Estimates from a network trained on simulations for known or invented materials.

compound & symmetry & system & theory & valence band maximum below the vacuum level [eV] \\
\hline
PtGe2Se6 & C2/m & (110) surface & ML-r2SCAN+rVV10 & 5.67 \\
Ca$_{4}$CrN$_{4}$ (101) surface & Pnma & - & ML-r2SCAN & 2.08 \\
LiSn$_{2}$N$_{3}$ (100) surface & Pbcn & - & ML-r2SCAN & 5.15 \\
Cs2Bi4Se7 & P21/m & (001) surface & ML-r2SCAN & 5.04 \\
SrAgW$_{2}$O$_{8}$ (011) surface & P1 & - & ML-r2SCAN & 6.83 \\
CdZnS$_{4}$ (110) surface & P2$_{1}$/c & - & ML-r2SCAN & 5.46 \\
K2Pt3O7 & P-1 & (1-10) surface & ML-r2SCAN & 3.88 \\
Cd$_{3}$TeSe$_{2}$ (110) surface & Fdd2 & - & ML-r2SCAN+rVV10 & 5.85 \\
CaZrBi3IrS7 & P-1 & (01-2) surface & ML-PBEsol & 4.64 \\
LiNbO3 & R-3c & (01-18) surface & ML-r2SCAN & 7.18 \\
KTl2Al3Te2Se4 & I4/mcm & (110) surface & ML-r2SCAN+rVV10 & 4.30 \\
Ba$_{4}$FeSbO$_{8}$ (100) surface & Cmmm & - & ML-r2SCAN+U & 3.04 \\
pyrochlore Sc$_{2}$Ge$_{2}$O$_{7}$ (211) surface & - & - & ML-r2SCAN+rVV10 & 6.49 \\
LaF$_{3}$ (001) surface & Pnma & - & ML-r2SCAN+rVV10 & 8.54 \\
FrNa$_{2}$Cu$_{3}$P$_{2}$ (11$\bar{2}$0) surface & R$\bar{3}$m & - & ML-r2SCAN & 2.60 \\
GeC$_{3}$I$_{3}$N$_{4}$Cl (110) surface & Pmmn & - & ML-r2SCAN+rVV10 & 6.78 \\